ML-HSE06 predicts that C14H15IO4S [#2] has an estimated least direct gap of 4.6 eV.